Surrogate-model predictions for possibly hypothetical materials (not calculations):

Within ML-r2SCAN on a learned potential's paths, diffusion of interstitial O in Be<sub>2</sub>OS (I-42d) (path: the easiest) is found to have a barrier height for migration of 0.7 eV.

Within ML-r2SCAN+rVV10, Mn<sub>3</sub>Al<sub>2</sub>Ga<sub>2</sub>Sn<sub>3</sub>Te<sub>12</sub> (R3) is found to have an average lattice thermal conductivity κ<sub>L</sub> at 300 K without isotope scattering (Boltzmann transport equation, r2SCAN) of 1.2 W/m·K.

Within ML-DFT-r2SCAN, the (010) surface of Zr2Sc3CoH (P21/c) is found to have a surface formation energy of 1.4 J/m^2.

Within ML-r2SCAN+U, the (112) face of gold vanadium fluoride Au<sub>2</sub>VF<sub>6</sub> (P4<sub>2</sub>/mnm) (from the bulk band edges) is found to have a valence band maximum below the vacuum level of 6.5 eV.

Within ML-DFT-r2SCAN, C<sub>10</sub>H<sub>18</sub>OS<sub>4</sub> (P2<sub>1</sub>) is found to have a static relative permittivity of 3.7.

Within ML-r2SCAN with HSE06's shift, amorphous La50Al24Y18Sc8 oxide (remark: a learned potential made the glass; this method failed a lab check) is found to have a predicted Tauc gap of 5.4 eV.

the (01-18) NaGeB<sub>3</sub> surface (R-3m) was studied in ML-DFT-r2SCAN, where its valence band maximum below the vacuum level equals 3.9 eV.

Hf<sub>4</sub>ZnIr<sub>3</sub> intermetallic (Pmmm) was studied in ML-DFT-r2SCAN, where its predicted E<sub>g</sub> equals 0.0 eV.